Machine-learning estimates, not calculations

trigonal ZrSe2(0001)/monoclinic PrCuS2(001) junction / ML-estimated r²SCAN+rVV10 / ideal work of separation (W_sep) 0.35 J/m^2
hexagonal Pt2Si3(0001)/cubic Si(111) junction / ML-estimated r²SCAN+rVV10 (remark: this method failed a lab check: work of separation) / ideal work of separation (W_sep) 3.12 J/m^2
hexagonal VB2(10-12)/trirutile MgSb2O6(001) junction / ML-estimated r²SCAN+rVV10 (remark: this method failed a lab check: work of separation) / ideal work of separation (W_sep) 3.56 J/m^2
hexagonal Si3N4(10-10)/trigonal CaI2(0001) junction / ML-estimated r²SCAN+rVV10 / ideal work of separation (W_sep) 0.25 J/m^2
AgMg(110) on top of Al2O3(0001) (corundum structure) / ML-estimated r²SCAN+rVV10 (remark: this method failed a lab check: a work of adhesion's change between two substrates) / separation work 1.12 J/m^2
body-centered cubic Na(111)/face-centered cubic Pb(111) junction / ML-estimated r²SCAN+rVV10 / ideal work of separation (W_sep) 0.74 J/m^2
A15 Nb3Au(100)/hexagonal CdSe(11-20) junction / ML-estimated r²SCAN+rVV10 (remark: this method failed a lab check: work of separation) / ideal work of separation (W_sep) 2.1 J/m^2
monoclinic HfSe3(001)/orthorhombic KAuO2(011) junction / ML-estimated r²SCAN+rVV10 / ideal work of separation (W_sep) 0.34 J/m^2
γ-Ni(111)/full-Heusler Co2MnAl(111) junction / ML-estimated r²SCAN+rVV10 / ideal work of separation (W_sep) 4.54 J/m^2
α-Co2Si(100)/cubic Ca3BiN(110) junction / ML-estimated r²SCAN+rVV10 (remark: this method failed a lab check: work of separation) / ideal work of separation (W_sep) 1.77 J/m^2
Pa-3 PdAs2(100) on I-42d CdSiAs2(101) / ML-estimated r²SCAN+rVV10 (remark: this method failed a lab check: work of separation) / ideal work of separation (W_sep) 0.72 J/m^2
cubic NiAl(110)/hexagonal WS2(0001) junction / ML-estimated r²SCAN+rVV10 (remark: this method failed a lab check: work of separation) / ideal work of separation (W_sep) 0.42 J/m^2
W5Si3-type V5Si3(110)/cubic Si(110) junction / ML-estimated r²SCAN+rVV10 (remark: this method failed a lab check: work of separation) / ideal work of separation (W_sep) 3.62 J/m^2
hexagonal SrAg5(0001)/body-centered cubic Na(110) junction / ML-estimated r²SCAN+rVV10 / ideal work of separation (W_sep) 1.15 J/m^2
hexagonal YCu5(10-10)/monoclinic HfZrO4(001) [ferroelectric hafnia (100)] junction / ML-estimated r²SCAN+rVV10 (remark: this method failed a lab check: work of separation) / ideal work of separation (W_sep) 1.8 J/m^2
orthorhombic TiSi(001)/cubic LuMg(100) junction / ML-estimated r²SCAN+rVV10 / ideal work of separation (W_sep) 2.72 J/m^2
Sr(001) on Ta-ended Ta2N(0001) (ε-Fe2N structure) / ML-estimated r²SCAN+rVV10 (remark: this method has passed no lab check, and failed one on pairs that react) / separation work 1.85 J/m^2
hexagonal YB2(10-10)/face-centered cubic Pd(100) junction / ML-estimated r²SCAN+rVV10 / ideal work of separation (W_sep) 4.73 J/m^2
cubic Y2O3(110)/cubic GaP(110) junction / ML-estimated r²SCAN+rVV10 / ideal work of separation (W_sep) 1.45 J/m^2
B2 SmRh(111)/body-centered cubic Ta(110) junction / ML-estimated r²SCAN+rVV10 / ideal work of separation (W_sep) 3.91 J/m^2
CsCl-type YbPd(111)/ilmenite-type CaSnO3(0001) junction / ML-estimated r²SCAN+rVV10 (remark: this method failed a lab check: work of separation) / ideal work of separation (W_sep) 1.49 J/m^2
orthorhombic Ba3P4(010)/cubic Li2Te(111) junction / ML-estimated r²SCAN+rVV10 / ideal work of separation (W_sep) 0.57 J/m^2
cubic HfB12(110)/cubic YB12(110) junction / ML-estimated r²SCAN+rVV10 / ideal work of separation (W_sep) 6.36 J/m^2
Fm-3m NdSb(100) on C2/m TaTe2(20-1) / ML-estimated r²SCAN+rVV10 / ideal work of separation (W_sep) 0.67 J/m^2